Estimates for ideal, clean interfaces

{"compound": "film of hexagonal VB2(10-12) on cubic Ti3AlN(100)", "method": "ML-r2SCAN+rVV10", "ideal work of separation [J/m²]": 4.49}
{"compound": "P63/mcm Ti5Si3(0001) on Im-3m V(110)", "method": "ML-r2SCAN+rVV10", "ideal work of separation [J/m²]": 4.52}
{"compound": "film of hexagonal TaGe2(10-10) on orthorhombic Si2N2O(110)", "method": "ML-r2SCAN+rVV10", "remark": "this method failed a lab check: work of separation", "ideal work of separation [J/m²]": 2.33}
{"compound": "film of orthorhombic ZrPtGe(101) on monoclinic BiVO4(11-1)", "method": "ML-r2SCAN+rVV10", "remark": "this method failed a lab check: work of separation", "ideal work of separation [J/m²]": 1.62}
{"compound": "film of W(100) (Im-3m) on hexagonal Ta2GaC(0001)", "method": "ML-r2SCAN+rVV10", "ideal work of separation [J/m²]": 5.62}
{"compound": "P4/mmm TiAl(001) on I4/mmm Ba2PbO4(110)", "method": "ML-r2SCAN+rVV10", "remark": "this method failed a lab check: work of separation", "ideal work of separation [J/m²]": 4.76}
{"compound": "film of hexagonal YGa2(0001) on rhombohedral BiI3(01-12)", "method": "ML-r2SCAN+rVV10", "remark": "this method failed a lab check: work of separation", "ideal work of separation [J/m²]": 2.51}
{"compound": "I4/mmm VNi3(112) on Im-3m Nb(110)", "method": "ML-r2SCAN+rVV10", "ideal work of separation [J/m²]": 4.8}
{"compound": "P-62m Pd2Si(0001) on Pnma Ca3AsN(110)", "method": "ML-r2SCAN+rVV10", "remark": "this method failed a lab check: work of separation", "ideal work of separation [J/m²]": 1.52}
{"compound": "Fddd Sc2Se3(001) on Fd-3m MgSc2S4(110)", "method": "ML-r2SCAN+rVV10", "ideal work of separation [J/m²]": 0.83}
{"compound": "film of cubic YbPd(110) on trigonal SiTe2(0001)", "method": "ML-r2SCAN+rVV10", "ideal work of separation [J/m²]": 1.82}
{"compound": "film of rhombohedral RbSmSe2(10-14) on rhombohedral B(10-11)", "method": "ML-r2SCAN+rVV10", "ideal work of separation [J/m²]": 1.51}
{"compound": "film of hexagonal Hf(0001) on cubic LuIr2(100)", "method": "ML-r2SCAN+rVV10", "ideal work of separation [J/m²]": 4.7}
{"compound": "film of hexagonal YGa2(10-11) on orthorhombic PdGe(111)", "method": "ML-r2SCAN+rVV10", "ideal work of separation [J/m²]": 2.31}
{"compound": "film of tetragonal Nb5Se4(110) on cubic PaIr3(110)", "method": "ML-r2SCAN+rVV10", "ideal work of separation [J/m²]": 2.65}
{"compound": "NiAl(110) on BeO(10−10) (wurtzite structure)", "method": "ML-r2SCAN+rVV10", "remark": "this method failed a lab check: a work of adhesion's change between two substrates", "ideal work of separation [J/m²]": 0.74}